Surrogate-model predictions

Gd2BiO2(103)/Ag2BaS2(0001)
functional: ML-estimated r²SCAN+rVV10
remark: this method failed a lab check: work of separation
work of interfacial separation: 0.84 J/m2

Im-3m Cs(110) on Ima2 Ca2Al2O5(010)
functional: ML-estimated r²SCAN+rVV10
remark: this method failed a lab check: work of separation
work of interfacial separation: 0.57 J/m2

ditantalum nitride (11-2-1)/iridium(111)
functional: ML-estimated r²SCAN+rVV10
work of interfacial separation: 5.34 J/m2

Fm-3m InTe(111) on Pm-3m PrCd(100)
functional: ML-estimated r²SCAN+rVV10
work of interfacial separation: 2.26 J/m2

P63/mcm Sc5Si3(10-10) on R-3 Pd20Te7(01-12)
functional: ML-estimated r²SCAN+rVV10
work of interfacial separation: 3.45 J/m2

NbPd3(001)/YIr2(111)
functional: ML-estimated r²SCAN+rVV10
work of interfacial separation: 4.09 J/m2

Pnma Nb2C(201) on P63/mmc WB2(10-12)
functional: ML-estimated r²SCAN+rVV10
work of interfacial separation: 5.15 J/m2

vanadium carbide (110)/zinc(0001) interface
functional: ML-estimated r²SCAN+rVV10
remark: this method has passed no lab check, and failed one on pairs that react
work of separation (WoS): 2.66 J/m2